Learned estimates of DFT results for materials that may not exist (not simulated directly).

ML-r²SCAN predicts that Pd3Mg4 in Immm has a shear elastic modulus of 34.0 GPa.
ML-r²SCAN gives tetragonal ScTi2Rh4In in No. 123 a formation enthalpy of -0.85 eV per atom.
ML-r2SCAN with hybrid band edges predicts that a-Nb0.8Ti0.2S2.4 on 4H-SiC (remark: a learned potential made the glass; this method failed a lab check) has a conduction-band offset ΔEc (Nb0.8Ti0.2S2.4 relative to 4H-SiC) of 0.32 eV.
ML-r²SCAN gives the (11-3) surface of Ca2HfMg3Si4O15 in P21/c an ionization potential of 6.35 eV.
ML-HSE06 predicts that Ca4TiO5 in R-3 has a high-frequency dielectric constant of 4.22.
ML-r²SCAN predicts that ScPt2Ga7 in P-4m2 has an unscreened plasma frequency of 4.67 eV.
ML-HSE06 gives oxammite ((NH4)2C2O4·H2O) a predicted bandgap of 5.65 eV.
ML-r²SCAN gives the (102) surface plane of orthorhombic Zr2Ru3Pt4 in No. 62 a surface energy per unit area of 2.35 J/m².
ML-r2SCAN+rVV10 with HSE06 band edges gives ML SnS/Zn (10-10) (remark: this method failed a lab check) an electron barrier height of 0.94 eV.
ML-r2SCAN+rVV10 gives amorphous Sc74Al26 oxide (remark: a learned potential made the glass) a material density of 3.68 g/cm³.
ML-r²SCAN gives orthorhombic MgBe4S5 in No. 36 a predicted bandgap of 4.08 eV.
ML-HSE06 predicts that the (010) surface plane of orthorhombic ordered Ga0.2In0.8Sb in No. 44 (from the bulk band edges) has an ionization potential of 4.75 eV.
ML-r2SCAN+rVV10 gives a-As48Si15Ge37 (remark: a learned potential made the glass) an E-modulus of 56 GPa.
ML-r²SCAN predicts that an amorphous SiO2–HfO2 dielectric stack incorporating a layer of Cs–Mg–O with cation fractions of 50% Cs and 50% Mg (remark: a learned potential made the glass; this method failed a lab check; the HfO2 is largely crystalline) has a ΔVt of -1.381 V.
ML-r²SCAN gives a neutral zinc vacancy (V_Zn) in monoclinic ZnTlGaO4 in No. 7 (Zn-rich) a formation energy E_f of 6.61 eV.
ML-r2SCAN+rVV10 with HSE06 band edges gives hexagonal Ru (10-10) on top of InSe (0001) [P63/mmc] (remark: this method failed a lab check) an electron barrier height of 0.42 eV.
ML-HSE06 predicts that trigonal SrGeSeO6 in No. 149 has a high-frequency dielectric constant of 3.19.
ML-r2SCAN+rVV10 with HSE06 band edges predicts that orthorhombic ZnSiN2 (010) covered by hexagonal CuI (11-20) has an Ev(CuI) - Ev(ZnSiN2) of 1.83 eV.
ML-r²SCAN predicts that the (01-13) surface plane of trigonal LaAlSi2 in No. 156 has a surface energy per unit area of 0.84 J/m².
ML-r²SCAN gives a-Te10Ge90 (remark: a learned potential made the glass) an ε(0) of 24.9.
ML-r²SCAN gives Nd2GeB2O8 in Pbcn (remark: 4f levels left out) a predicted bandgap of 5.41 eV.
ML-r2SCAN+rVV10 predicts that orthorhombic K6TeF4 in No. 63 has a predicted bandgap of 2.27 eV.
ML-r²SCAN predicts that tetragonal HfOTe in No. 129 has a static relative permittivity of 20.0.
ML-r²SCAN gives tetragonal CaSiAs2 in No. 122 a r2SCAN-calculated ε_inf of 9.5.
ML-r²SCAN predicts that cubic Sc4C3 in No. 220 has a r2SCAN-calculated ε_inf of 16.0.
ML-r²SCAN predicts that Fe and Si on each other's sites in ZrFe6Si4 in R-3m (charge: 0) has a formation energy of a close antisite pair of 2.03 eV.
ML-r²SCAN gives the (100) surface plane of monoclinic SnV8O21 in No. 13 an ionization potential of 7.08 eV.
ML-r2SCAN+U gives monoclinic GaMn(PO4)2 in No. 12 an electron band mass of 5.3 mₑ.
ML-r²SCAN gives tetragonal Ca4Ag2Ir in No. 141 a formation enthalpy of -0.30 eV per atom.
ML-r²SCAN gives Hf62Nb22Ta16 metallic glass (remark: a learned potential made the glass) a material density of 12.96 g/cm³.
ML-r2SCAN+rVV10 with HSE06 band edges gives Pm-3m NiAl(110) on R-3m NaErS2(10-14) (remark: this method failed a lab check; 4f levels left out) an electron barrier height of 0.95 eV.
ML-HSE06 with spin-orbit coupling where it matters, over all directions predicts that tetragonal ZrOSe in No. 87 (carriers: electrons) has an electron band mass of 1.08 mₑ.